Within ML-r²SCAN+rVV10, amorphous In34Te30S36 (remark: a learned potential made the glass) is found to have an energy of formation ΔEf of -0.41 eV per atom.
amorphous Ge90Al10 oxynitride with 85% N was studied in ML-r²SCAN+rVV10 (remark: a learned potential made the glass), where its energy of formation ΔEf equals -0.61 eV per atom.
Within ML-r²SCAN+rVV10, melt-quenched amorphous Ge14Te63Se23 (at.%) (remark: a learned potential made the glass) is found to have an energy of formation ΔEf of 0.02 eV per atom.
Within ML-r²SCAN+rVV10, amorphous Hf82Al11Si7 oxide (remark: a learned potential made the glass) is found to have an energy of formation ΔEf of -3.62 eV per atom.
melt-quenched amorphous Ta31Si69 (at.%, 2.384 g/cc) was studied in ML-r²SCAN+rVV10 (remark: a learned potential made the glass), where its energy of formation ΔEf equals 0.11 eV per atom.
Within ML-r²SCAN+rVV10, amorphous In59Zn22Sn10W9 oxide (remark: a learned potential made the glass) is found to have an energy of formation ΔEf of -1.80 eV per atom.
melt-quenched amorphous Si0.64Al0.36O0.91N0.607 was studied in ML-r²SCAN+rVV10 (remark: a learned potential made the glass), where its energy of formation ΔEf equals -2.20 eV per atom.
melt-quenched amorphous Hf0.55Zr0.25Si0.2O0.8N0.8 was studied in ML-r²SCAN+rVV10 (remark: a learned potential made the glass), where its energy of formation ΔEf equals -2.53 eV per atom.